Estimates, from a fitted model

# ML-estimated energy gap [eV]; ML-estimated formation enthalpy [eV/atom]; ML-estimated Young's modulus [GPa]; ML-estimated Vickers hardness [GPa]
HfCd₂Si₂Br₁₆, 3.69 -1.2 16 0.9
Li₂CuTaS₄ (P-42m), 3.03 -1.1 33 2.3
Gd₀.₀₄La₀.₉₆H₂.₉ (Fm-3m), 1.90 -0.61 100 4.9
NaKH₆SeO₆, 5.45 -1.2 32 1.1
Tl₂SnAs₁.₉₆P₀.₀₄Se₆, 1.14 -0.29 29 0.49
Na0.12K0.88Ag2PS4, 2.91 -0.59 38 1.6
Sr₂InSbSe₅, 1.89 -1.3 52 2.1
Ba₂Sr₃Ru₂WO₁₂, 0.88 -2.5 130 7.0
Mg0.88Zn0.12S, 4.65 -1.6 120 2.5
InAs₀.₇₂P₀.₂₈, 0.61 -0.32 75 4.1
Cd₀.₉Zn₀.₁F₂, 6.73 -2.4 80 1.7
AgAs₀.₇₉Ge₀.₂₁S₂ (Pnma), 1.82 -0.20 36 1.2
P2Pb4Mo6O21, 2.23 -2.0 90 5.3
Si₁.₈Ge₀.₂H₂O₃, 6.97 -2.0 37 3.5
AgGaCr₃.₈Sc₀.₂Se₈ (F-43m), 0.92 -0.71 71 3.7
Pb₀.₀₅Sn₀.₉₅Br₄, 3.20 -0.77 11 0.50
Sn₀.₉₃In₀.₀₇S, 1.08 -0.50 46 0.78
CsNbMoO₆, 3.27 -2.4 79 4.2
Ca2BSe6, 2.14 -1.0 37 2.2
Mn₀.₉Cd₀.₁S, 2.60 -1.0 66 2.1
HoCu₃Te₂.₂S₀.₈, 0.52 -0.75 69 2.3
AsSeI₀.₂Br₀.₈, 1.91 -0.26 26 0.74
Ta₁.₆Nb₀.₄NiO₆, 3.34 -2.7 230 9
Fe₃AsF₃, 1.76 -1.6 80 4.1
LaMg₃P₃ (P6₃/mmc), 1.16 -1.1 100 4.2
K2Ge2Se7, 1.97 -0.63 22 0.9
Mg2SiSe3.76S0.24, 3.00 -1.1 64 2.9
LiAgSnS₂, 1.58 -0.65 46 1.1
Ca₃TeF₁₀, 6.11 -3.4 61 2.5
ScIn₃O₆, 3.51 -2.4 190 10
ordered In₀.₂Al₀.₈Sb, 1.53 -0.23 70 3.6
Ti0.95Hf0.05S3, 1.05 -1.3 66 3.1